Estimated by a model fitted to DFT

Al (100) with a MnPt (101) overlayer by ML-predicted r²SCAN+rVV10 → work of separation (WoS) 3.48 J m⁻²
Gd₃BiO₃ (201̄) with a Sr₂NI (0001) overlayer by ML-predicted r²SCAN+rVV10 → work of separation (WoS) 0.95 J m⁻²
LaNi₂ (111) with a LuS (100) overlayer by ML-predicted r²SCAN+rVV10 → work of separation (WoS) 1.34 J m⁻²
Fe₃C (010) with a NdZn (111) overlayer by ML-predicted r²SCAN+rVV10 → work of separation (WoS) 3.15 J m⁻²
MgSe (100) with an YH₂ (111) overlayer by ML-predicted r²SCAN+rVV10 (remark: this method failed a lab check: work of separation) → work of separation (WoS) 0.8 J m⁻²
HoAs (100) with a SrAg₅ (0001) overlayer by ML-predicted r²SCAN+rVV10 → work of separation (WoS) 1.41 J m⁻²
Pm-3m LuPd(100) on Pnma TiSi(001) by ML-predicted r²SCAN+rVV10 → work of separation (WoS) 2.78 J m⁻²
CaAg (010) with a Ta₅Si₃ (211) overlayer by ML-predicted r²SCAN+rVV10 → work of separation (WoS) 2 J m⁻²